The ML-estimated refraction index of LaGeSb₂HO₈ is generally given as 1.9.
The ML-estimated refraction index of Ba₂SO₃F₂ is generally given as 1.6.